Estimated by a model fitted to DFT

With ML-predicted HSE06, we obtain for Pt migration by the interstitial mechanism in GeO2 (space group P42/mnm) (rutile, charge +2) an energy barrier for diffusion (excluding formation) of 1.24 eV.
With surrogate r2SCAN, we obtain for vacancy-mediated N diffusion in HfO2 (space group P21/c) (monoclinic, on O's site, paired with a vacancy of O, charge +1) a long-range migration barrier of 2.27 eV.
Calculations on interstitial Sn, q = +4 in bixbyite Sc2O3 with estimated r2SCAN yield an energy barrier for diffusion (excluding formation) of 2.19 eV.
With ML-HSE06, we obtain for Hf migration by the vacancy mechanism in BAs (space group F-43m) (zinc-blende, on B's site, paired with a vacancy of B, charge -2) a migration barrier of 3.89 eV.
With surrogate HSE06, we obtain for H in interstitial configuration in the -1 charge state in rutile TiO2 a migration barrier of 0.7 eV.
Calculations on interstitially diffusing In carrying total charge +3 in SiC (4H) with ML-r2SCAN yield a migration barrier of 2.28 eV.
With estimated r2SCAN, we obtain for W in interstitial configuration carrying total charge +4 in ZrO2 (space group P42/nmc) (tetragonal) a migration barrier of 2.23 eV.
Calculations on the +2 state of interstitial Ti atoms in YOF (space group R-3m) (rhombohedral) with surrogate HSE06 yield an energy barrier for diffusion (excluding formation) of 1.72 eV.
Calculations on Fe_i^+1 in WSe2 (space group P63/mmc) (bulk 2H) with ML-estimated r2SCAN yield a kinetic barrier to long-range diffusion of 0.69 eV.
Calculations on strontium migration by the interstitial mechanism in InGaAs2 (space group P-4m2) (ordered zinc-blende, charge +2) with ML-estimated HSE06 yield a migration barrier of 1.23 eV.
Calculations on mobile interstitial Zr carrying total charge +1 in InP (space group F-43m) (zinc-blende) with estimated r2SCAN yield a migration barrier of 1.6 eV.
Calculations on Br(i), q = +3 in zinc-blende AlAs with ML-estimated r2SCAN yield a rate-limiting migration barrier of 1.66 eV.